Learned estimates of DFT results for real and hypothetical materials.

monoclinic Na2Cu2NpSe4(001) surface (C2/m) / ML-DFT (r2SCAN) / specific surface energy 0.28 J/m²
La2MgGeO6 (R-3), Al on Ge's site, in the growth that favours it most / ML-r2SCAN with HSE06 band edges (remark: further charges may be stable) / defect formation enthalpy with the Fermi energy at midgap -0.98 eV
LuN (Pm-3m), (211) surface / ML-DFT (r2SCAN) / specific surface energy 1.08 J/m²
orthorhombic SrAgAsO4 (Cmcm), substitutional carbon on the arsenic site (C_{As}) / ML-r2SCAN with HSE06 band edges (remark: further charges may be stable) / acceptor level (0/-) above E_v 1.39 eV
Si18.3Ti8.3Zr6.7O66.7 glass / ML-r2SCAN+rVV10 (remark: a learned potential made the glass) / Young's modulus 76 GPa
orthorhombic Co2MnGe(110) surface (Pmn21) / an ML model of the study of adsorption in HSE06 (starting from r2SCAN+rVV10's structures) / ΔE_H* (HSE06) -0.89 eV
monoclinic Rh3Cs3In (P21/m) / ML-r2SCAN, from the Fermi surface / mean plasma frequency 1.77 eV
NaBrO4·H2O (C2/c), (100) surface, from the bulk band edges / ML-hybrid DFT (HSE06) / ionisation energy 8.86 eV